# A fitted model's guesses for known or invented materials (not calculations)

formula; space group; functional; volume dependence of the magnetic moment, ∂ln m/∂ln V
Zn2CoSbO6; P21/c; ML-r2SCAN+U; 0.12
bismuth nickel oxide; #11; ML-r2SCAN+U; 0.22
BaZr2CrO5; #71; ML-r2SCAN+U; 0.35
VNi9Pd2; #123; ML-r2SCAN; 2.13